Estimated by a model fitted to DFT

crystal	space group	case	method	remark	0/-2 thermodynamic level (from VBM) [eV]
HfZrO4	Pc	Sc_Hf-Sc_Zr pair, an ordered alloy	ML-estimated HSE06	shallow levels aren't counted	1.21